These calculated values have been blurred a little, so none is exact

[approximate HSE] monoclinic hafnium oxide, Li_i-Sr_Hf (remark: the host may rearrange around Sr_Hf–Li_i(+1); the host may rearrange around Sr_Hf(0)): E_bind (Sr_Hf (q = 0) + Li_i (q = +1) ⇌ (Sr_Hf-Li_i) (q = +1), positive if bound) = 0.59 eV